Surrogate-model predictions for real and hypothetical materials (not simulated directly):

When ScPt(110) (Pm-3m)/AlInN2(100) (Pmc21) [wurtzite (11-20)] is calculated with ML-r2SCAN+rVV10 (remark: this method failed a lab check), the interface separation energy is 2.56 J m-2.
When SrN2O6(100) (Pa-3)/Ag2O3(010) (Fdd2) is calculated with ML-r2SCAN+rVV10 (remark: this method failed a lab check), the interface separation energy is 0.77 J m-2.
When V2B3(010) (Cmcm)/PbS(100) (Fm-3m) is calculated with ML-r2SCAN+rVV10 (remark: this method failed a lab check), the interface separation energy is 2.52 J m-2.
We ran ML-r2SCAN+rVV10 on AlF3(10-14) (R-3c)/AlN(11-20) (P63mc) (remark: this method failed a lab check) and found that its interface separation energy is 1.98 J m-2.
We ran ML-r2SCAN+rVV10 on BN(0001) (P63/mmc)/Co2AlSi2(11-20) (P-3m1) (remark: this method failed a lab check) and found that its interface separation energy is 0.36 J m-2.
When Fd-3m Bi2Ru2O7(100) on P-6m2 TaN(10-10) is calculated with ML-r2SCAN+rVV10 (remark: this method failed a lab check), the interface separation energy is 1.23 J m-2.
When Pt(100) (Fm-3m)/RuO2(101) (P42/mnm) is calculated with ML-r2SCAN+rVV10 (remark: this method failed a lab check), the interface separation energy is 2.51 J m-2.
We ran ML-r2SCAN+rVV10 on SrF2(110) (Fm-3m)/InS(010) (Pnnm), lattice match 2 (remark: this method failed a lab check) and found that its interface separation energy is 0.47 J m-2.
When P63/mmc Zr2InN(0001) on P63/mmc BN(0001) is calculated with ML-r2SCAN+rVV10 (remark: this method failed a lab check), the interface separation energy is 0.84 J m-2.
We ran ML-r2SCAN+rVV10 on NiSb(10-11) (P63/mmc)/BaSnO3(100) (Pm-3m) (remark: this method failed a lab check) and found that its interface separation energy is 1.73 J m-2.
When Ia-3 La2O3(110) on Fm-3m BaS(100) is calculated with ML-r2SCAN+rVV10 (remark: this method failed a lab check), the interface separation energy is 0.68 J m-2.
When Fm-3m BaF2(111) on Pm-3m TlCl(100) is calculated with ML-r2SCAN+rVV10 (remark: this method failed a lab check), the interface separation energy is 0.25 J m-2.
We ran ML-r2SCAN+rVV10 on ThGe(100) (Fm-3m)/PdCoO2(0001) (R-3m) (remark: this method failed a lab check) and found that its interface separation energy is 4.40 J m-2.
We ran ML-r2SCAN+rVV10 on CuNbO3(021) (C2/m)/MoB2(01-12) (R-3m) (remark: this method failed a lab check) and found that its interface separation energy is 2.20 J m-2.
We ran ML-r2SCAN+rVV10 on La2O3(0001) (P-3m1)/ZrO2(110) (P21/c) (remark: this method failed a lab check) and found that its interface separation energy is 1.85 J m-2.
We ran ML-r2SCAN+rVV10 on P63/mmc Mg(0001) on P21/m V2O5(001) (remark: this method failed a lab check) and found that its interface separation energy is 4.04 J m-2.
When LaSb(100) (Fm-3m)/CoO(100) (Fm-3m) is calculated with ML-r2SCAN+rVV10 (remark: this method failed a lab check), the interface separation energy is 1.01 J m-2.
When Fm-3m CoSi2(111) on Imma SiB3(110), fit 2 is calculated with ML-r2SCAN+rVV10 (remark: this method failed a lab check), the interface separation energy is 2.74 J m-2.
We ran ML-r2SCAN+rVV10 on Mg(0001) (P63/mmc)/BaSiO3(001) (P212121), lattice match 2 (remark: this method failed a lab check) and found that its interface separation energy is 0.49 J m-2.
When ZnGeO3(0001) (R-3)/MgGeN2(010) (Pna21) is calculated with ML-r2SCAN+rVV10 (remark: this method failed a lab check), the interface separation energy is 1.62 J m-2.
We ran ML-r2SCAN+rVV10 on P6/mmm ZrB2(0001) on P43212 Cu2S(101) (remark: this method failed a lab check) and found that its interface separation energy is 3.52 J m-2.
When TiW(100) (Fd-3m) [bcc (100)]/TeO2(100) (P41212) is calculated with ML-r2SCAN+rVV10 (remark: this method failed a lab check), the interface separation energy is 5.26 J m-2.
We ran ML-r2SCAN+rVV10 on Pt(100) (Fm-3m)/CdS(110) (F-43m) (remark: this method failed a lab check) and found that its interface separation energy is 2.07 J m-2.
When Ra(100) (Im-3m)/AlInP2(001) (P-4m2) [zincblende (100)] is calculated with ML-r2SCAN+rVV10 (remark: this method failed a lab check), the interface separation energy is 1.48 J m-2.
When Co(10-11) (P63/mmc)/Al4C3(0001) (R-3m) is calculated with ML-r2SCAN+rVV10 (remark: this method failed a lab check), the interface separation energy is 1.99 J m-2.
When Pb(100) (Fm-3m)/ScNiSb(110) (F-43m), lattice match 3 is calculated with ML-r2SCAN+rVV10 (remark: this method failed a lab check), the interface separation energy is 1.38 J m-2.
When NbSe3(001) (P21/m)/SrMnO3(100) (Pm-3m) is calculated with ML-r2SCAN+rVV10 (remark: this method failed a lab check), the interface separation energy is 0.88 J m-2.
We ran ML-r2SCAN+rVV10 on LaMg3(110) (Fm-3m)/Ag3PS4(100) (Pmn21) (remark: this method failed a lab check) and found that its interface separation energy is 1.89 J m-2.
When ThSe2(100) (Pnma)/MoTe2(0001) (P63/mmc) is calculated with ML-r2SCAN+rVV10 (remark: this method failed a lab check), the interface separation energy is 0.24 J m-2.
We ran ML-r2SCAN+rVV10 on ZnTe(110) (F-43m)/YInO3(10-10) (P63cm) (remark: this method failed a lab check) and found that its interface separation energy is 0.70 J m-2.
We ran ML-r2SCAN+rVV10 on Mo3Si(100) (Pm-3n)/Y2BiO2(001) (I4/mmm) (remark: this method failed a lab check) and found that its interface separation energy is 2.82 J m-2.
We ran ML-r2SCAN+rVV10 on Fm-3m HoAs(100) on Pn-3m Cu2O(111) (remark: this method failed a lab check) and found that its interface separation energy is 1.70 J m-2.